Crystal & Symmetry & Functional & K$_{0}$ [GPa] \\
\hline
RhAuSb3 & P21/m & ML-r²SCAN+rVV10 & 100 \\
FeAl$_{5}$O$_{9}$ (iron aluminum oxide) & P2$_{1}$/m, No. 11 & ML-DFT (r2SCAN) & 222 \\
Y$_{3}$Au$_{2}$Al$_{9}$ intermetallic & C2/m, No. 12 & ML-DFT (r2SCAN) & 94 \\
Ta$_{3}$Mo$_{4}$ intermetallic & I4/mmm, No. 139 & ML-DFT (r2SCAN) & 246 \\
Zr$_{2}$BeNb$_{8}$Fe$_{2}$Si$_{6}$Ni$_{3}$ & P422, No. 89 & ML-DFT (r2SCAN) & 191 \\
Ba$_{2}$NiRh intermetallic & P6$_{3}$/mmc, No. 194 & ML-r²SCAN+rVV10 & 21.7 \\
Sr2SnF8 & Cm & ML-DFT (r2SCAN) & 58 \\
Sc$_{3}$AsO$_{6}$ & R3, No. 146 & ML-r²SCAN+U & 130 \\
Na$_{6}$La$_{2}$BeSi$_{12}$ (sodium lanthanum beryllium silicide) & Imm2, No. 44 & ML-r²SCAN+rVV10 & 45.5 \\
La$_{4}$Dy$_{2}$Ni$_{12}$Ge$_{9}$As$_{2}$P & R3m, No. 160 & ML-DFT (r2SCAN) & 118 \\
SeS$_{2}$ (selenium disulfide) & P2$_{1}$2$_{1}$2$_{1}$, No. 19 & ML-DFT (r2SCAN) & 9.1 \\
BiIrO$_{4}$ (bismuth iridium oxide) & I4$_{1}$md, No. 109 & ML-DFT (r2SCAN) & 175 \\
TaW$_{4}$Ti$_{9}$As (tantalum tungsten titanium arsenide) & I4mm, No. 107 & ML-DFT (r2SCAN) & 161 \\
GdTa$_{3}$O$_{9}$ (gadolinium tantalum oxide) & C2/c, No. 15 & ML-r²SCAN+rVV10 & 131 \\
Tl$_{2}$SiO$_{5}$ & Pnnm, No. 58 & ML-r²SCAN+rVV10 & 96 \\
YScGe$_{5}$ (yttrium scandium germanide) & P4/mmm, No. 123 & ML-DFT (r2SCAN) & 79 \\